Estimates, from a fitted model

# ML-estimated band gap [electron-volts]; ML-estimated atomic volume [Å³]; ML-estimated characteristic Debye temperature [K]
Sr₂H₃F, 3.39 15.23 380
Ge₀.₄₅Sn₀.₅₅Sb₄Te₇, 0.36 31.5 170
In₀.₈Ga₀.₂As₀.₅₅₆Sb₀.₄₄₄, 0.27 29.5 230
ErKGeTe₄, 1.05 34.0 140
KBr₀.₉₂Cl₀.₀₈, 7.13 35.6 170
F₁₆O₇Sb₉Sc, 4.33 16.50 230
MgBO, 4.33 9.04 920
La5Cu6.33S7O1.2Te2.8, 1.44 20.7 260
Ca3Ir0.14Co0.86N3, 0.79 16.21 420
K₃PW₃O₁₃, 3.37 14.84 300
Ni(SiP)₃, 1.14 16.63 560
GeMg₂S₄, 3.15 20.5 370
Pb₀.₇Pd₀.₃I₂, 1.49 38.3 100
Zn₂MoS₅, 2.19 22.1 260
Mg0.96Fe0.04Al2S4, 3.58 19.11 440
Ti₂PbO₆, 2.65 11.61 500
Ag₃As₀.₁₇Sb₀.₈₃S₃, 1.95 21.9 130
Ga₂S₆GePb, 2.50 23.0 230
Ba₄CeCo₂Se₆O₂₀, 3.14 15.94 280
Cs₃TbSbBr₉, 2.79 37.9 130
TaInCu₂O₆, 2.41 11.33 400
BaBe₂As₂ (P3̄m1, No. 164), 1.03 20.2 350
B₃SbO₇, 4.96 11.16 520
ISe₂ (Pa3̄, No. 205), 1.57 32.7 140
HfCs₂W₃S₁₂, 1.78 27.8 160
Pb₀.₂Ba₀.₂Ca₀.₃Sr₀.₃MoO₄, 3.63 14.54 320
Co₁.₄₂Fe₁.₅₈Si₂S₂, 0.31 13.02 530
Ta0.2V1.8Pb4Se6O21, 3.24 14.90 250
MgCu₂GeTe₄, 0.98 27.8 220
FeY(SO3)3, 3.30 13.50 390
K2LiPdCl6, 1.69 24.7 210
As₈Se₂₄Sn₅Tl₄ (C2/m, No. 12), 1.12 26.6 160